crystal	symmetry	case	method	remark	result
interface between Ag(001) and fluorite-structured BaF2(111)	-	-	ML-r2SCAN+rVV10 with HSE06 band edges	-	n-type Schottky barrier 3.4 eV
ZrAuAs2(111) surface	No. 123	-	ML-RPBE	-	RPBE adsorption energy of OH -0.4 eV
GaAs–InxAl1−xAs (x = 0.0625) heterointerface, pseudomorphic on InP(001)	-	-	ML-HSE06 + SOC	this method failed a lab check	VBM of GaAs relative to In0.0625Al0.9375As 0.5 eV
CoPd5As(112) surface	No. 123	-	ML-DFT-r2SCAN	-	ΔE_ads(H2O) at the r²SCAN level -0.6 eV
Hf3TiN5	Cm	-	ML-DFT-r2SCAN	-	shear modulus μ 137 GPa
RbTl2Bi	No. 225	-	ML-r2SCAN+rVV10	-	plasma frequency ω_p 4.7 eV
ZnO(000-1)–Cu2Sb interface	-	-	ML-DFT-r2SCAN	-	interfacial energy σ 0.9 J/m^2
SrTi3N4(0001) surface	No. 166	-	ML-DFT-r2SCAN	-	vacuum work function 3.1 eV
CrMoF7	No. 20	-	ML-r2SCAN+U	-	shear modulus μ 33 GPa
BaGeS3	No. 62	-	ML-HSE06+D3	-	estimated band gap E_g 2.9 eV
Sc3Ni2In2(121) surface	No. 71	-	ML-RPBE	-	RPBE ΔE_ads(*N) -1.5 eV
AlVO4	No. 181	-	ML-DFT-r2SCAN	-	clamped-ion permittivity ε_∞ computed with the r2SCAN functional 2.6
RbNdMo2O8 (rubidium neodymium molybdenum oxide)	Pbcn	substitutional Co on the Nd site, in the growth limit that most favours this defect	ML-r2SCAN with HSE06 band edges	further charges may be stable	midgap formation energy 1.6 eV
InSe(0001) [R3m]/Ca2V2O7(101) [P-1] heterostructure	-	-	ML-r2SCAN+rVV10 with HSE06 band edges	-	VBM of InSe relative to Ca2V2O7 1.8 eV
ZrSc4TiPb2S12	C2/m	-	ML-r2SCAN and r2SCAN+rVV10	-	electronic part of the relative permittivity (ε_el) 9
IrSi64	No. 215	-	ML-DFT-r2SCAN	-	plasma frequency ω_p 1.5 eV